Surrogate-model predictions

estimated r2SCAN+rVV10 predicts that a film of NdS(100) (Fm-3m) on Ti4O5(100) (I4/m) has a work of separation of 1.7 J/m².

estimated r2SCAN+rVV10 gives a film of Ni(110) (Fm-3m) on CuInTe2(110) (I-42d) (remark: this method failed a lab check: work of separation) a work of separation of 2.3 J/m².

estimated r2SCAN+rVV10 predicts that CuZn(110)/α-silicon nitride-structured Si3N4(10−10) (remark: this method failed its lab check) has a work of separation of 2.1 J/m².

estimated r2SCAN+rVV10 predicts that a film of WSi2(110) (I4/mmm) on NdHg(111) (Pm-3m) has a work of separation of 2.5 J/m².

estimated r2SCAN+rVV10 predicts that a film of Ba3SnO(111) (Pm-3m) on Ti5Si3(0001) (P6_3/mcm) has a work of separation of 2.3 J/m².

estimated r2SCAN+rVV10 gives In(101)/YOF(0001) (remark: this method failed a lab check: a work of adhesion's change between two substrates) a work of separation of 0.3 J/m².

estimated r2SCAN+rVV10 gives a film of Cr5B3(112) (I4/mcm) on RuAl(111) (Pm-3m) a work of separation of 5.4 J/m².

estimated r2SCAN+rVV10 gives a film of Nb2GaC(0001) (P6_3/mmc) on BaCO3(100) (Pnma) (remark: this method failed a lab check: work of separation) a work of separation of 1.5 J/m².